A fitted model's guesses for possibly hypothetical materials.

formula & functional & remark & static relative permittivity \\
\hline
amorphous Mo60Al40 oxynitride with 12% N & ML-r²SCAN & a learned potential made the glass & 12.2 \\
amorphous niobium-antimony-tellurium-selenium (26 at.% Nb, 17 at.% Sb, 22 at.% Te and 35 at.% Se) & ML-r²SCAN & a learned potential made the glass & 23.6 \\